Crystal & Space group & Case & Method & Remark & Result \\
\hline
potassium hexachlorotellurate (K$_2$TeCl$_6$) & R$\bar{3}$, no. 148 & - & ML-r²SCAN+rVV10 & - & conduction-band effective mass 1.56 m0 \\
FeIr$_3$Be$_2$ (102) surface & P4/mmm, no. 123 & - & ML-r²SCAN & - & surface formation energy 2.86 J/m2 \\
La(001)/Ta-terminated 211 MAX-structured Ta$_2$AlC(0001) & - & - & ML-r²SCAN+rVV10 & this method failed a lab check & ideal work of separation (W$_{sep}$) 2.87 J/m2 \\
FeTi$_2$N$_3$ (110) surface & P2$_1$/m, no. 11 & - & ML-r²SCAN & - & vacuum work function 3.49 eV \\
Zn2Si2As3P & C2 & (001) surface, from the bulk band edges & ML-HSE06 & - & IP 5.12 eV \\
Ba$_{18}$Zn$_4$GeP$_2$Pt$_2$ & P1, no. 1 & neutral P vacancy (V$_{P}$), P-rich & ML-r²SCAN & - & formation energy 2.99 eV \\
Ca$_{0.5}$Pb$_{0.5}$HfO$_3$/BaZrO$_3$ interface on a (001) PbIrO$_3$ substrate & - & - & an ML model of a dielectric-dependent hybrid+SOC & this method failed a lab check & conduction band offset of the second layer with respect to the first layer -0.65 eV \\
In0.1875Ga0.8125As0.3125P0.6875/AlAs0.75Sb0.25 on GaP(001) & - & - & ML-HSE06+SOC & this method failed a lab check & valence band offset of the first layer with respect to the second layer -0.30 eV \\
CsRbBi2 & P212121 & (100) surface & ML-r²SCAN+rVV10 & - & surface formation energy 0.25 J/m2 \\
Fr2NaScCl6 & Fm-3m & - & ML-r²SCAN+rVV10 & - & valence-band hole effective mass 2.39 m0 \\
Ba6RhN & C2/m & (010) surface & ML-r²SCAN & - & surface formation energy 0.28 J/m2 \\
Pt$_3$Cu$_2$Au$_4$ (001) surface & C2/m, no. 12 & - & an ML model of the study of adsorption in HSE06 (starting from r²SCAN's structures) & - & HSE06 adsorption energy of C 3.91 eV \\
a-N$_{61}$Cu$_{32}$Ga$_7$ & - & - & ML-r²SCAN & a learned potential made the glass & formation energy per atom (E$_{form}$) 0.20 eV/atom \\
a-Ge$_{47}$Te$_{28}$Ga$_{15}$Se$_{10}$ & - & - & ML-r²SCAN+rVV10 & a learned potential made the glass & elastic modulus 44.6 GPa \\
BBO (BaB$_2$O$_4$) & P2$_1$, no. 4 & - & ML-r²SCAN & - & shear modulus G 51 GPa \\
Y$_2$Pt$_7$In$_{12}$ & P$\bar{6}$, no. 174 & - & ML-r²SCAN+rVV10 & - & bulk modulus B 113 GPa \\
Ca$_6$Mg$_4$AgSb$_7$ & P1, no. 1 & - & ML-r²SCAN & - & high-frequency dielectric constant 10.1 \\
rhombohedral NaLuS$_2$(0001) with an orthorhombic HfSi(110) overlayer, fit 2 & - & - & ML-r²SCAN+rVV10 with HSE06 band edges & this method failed a lab check & n-type barrier height 1.56 eV \\
CaAl2SiS6 & P2 & - & ML-r²SCAN & - & valence-band hole effective mass 2.51 m0 \\
a-Nb$_{41}$Se$_{26}$Si$_{19}$Te$_{14}$ & - & - & ML-r²SCAN & a learned potential made the glass & static relative permittivity 17.4 \\
Fe$_{62}$Co$_{16}$P$_{11}$W$_{11}$ metallic glass & - & - & ML-r²SCAN & a learned potential made the glass; the modulus is about 15% above a fully relaxed glass's & elastic modulus 159 GPa \\
rhombohedral MoS$_2$(0001)/tetragonal AlInP$_2$(100) [zincblende (110)] heterointerface & - & - & ML-r²SCAN+rVV10 with HSE06 band edges & - & valence band offset of the film with respect to the substrate 0.15 eV \\
Mg2GeO4 & P2 & - & ML-r²SCAN & - & electronic part of the relative permittivity at the r²SCAN level 3.27 \\
amorphous Fe41B31Al21Si7 & - & - & ML-r²SCAN & a learned potential made the glass & formation energy per atom (E$_{form}$) -0.05 eV/atom \\